Rough figures, taken from calculations and perturbed at random

| Crystal | Symmetry | System | Functional | Result |
|---|---|---|---|---|
| monoclinic HfO2 | - | Sc replacing a Hf atom beside Mg at a Hf site | approximate HSE06 | binding energy of the pair in charge state -3 -0.06 eV |
| hexagonal GaN | - | Al on Ga's site next to Mn on Ga's site | approximate HSE06 | complex binding energy for total charge -1 -0.17 eV |
| HfZrO4 | Pc | nearest-neighbour configuration of La on the Zr sublattice and the Ta_Hf substitutional defect, an ordered alloy | approximate HSE06 | binding energy (positive if they attract) (La_Zr(-1) + Ta_Hf(0) → La_Zr–Ta_Hf(-1)) -0.04 eV |
| wurtzite AlN | - | B_Al-C_N pair | approximate HSE06 | binding energy associated with B_Al(0) + C_N(0) → B_Al–C_N(0) 1.21 eV |
| zircon-type ZrSiO4 | - | P on Si's site next to P on Si's site | approximate HSE06 | binding energy (positive if they attract) (between neutral defects) 1.32 eV |
| 3C-SiC | - | O_C-V_C pair | approximate HSE06 | pair binding energy for a Fermi level at the valence band's top -1.36 eV |
| monoclinic ZrO2 | - | N_O-V_O complex | approximate HSE06 | binding energy (positive if they attract) (N_O(-1) + v_O(+2) → N_O–v_O(+1)) 0.9 eV |
| cubic BN | - | nearest-neighbor pair of a V_B vacancy and an O_N substitution | approximate HSE06 | energy released by the reaction O_N(+1) + v_B(-2) → O_N–v_B(-1) 3.49 eV |